amorphous SiO2-HfO2-MgO (32 mol% HfO2 and 28 mol% MgO, balance SiO2) was studied in ML-r2SCAN+rVV10 (remark: a learned potential made the glass), where its Young's modulus equals 106 GPa.
amorphous Si73Y16N11 oxide was studied in ML-r2SCAN with HSE06's shift (remark: a learned potential made the glass; this method failed a lab check), where its estimated Tauc gap equals 6.09 eV.